Os(0001) on ZnF2(100) (rutile structure) by ML-r2SCAN+rVV10 with HSE06 band edges → Schottky barrier height for electrons 2.23 eV
Pt(001) deposited on Ta₃N₅(011) by ML-r2SCAN+rVV10 with HSE06 band edges → Schottky barrier height for electrons 0.59 eV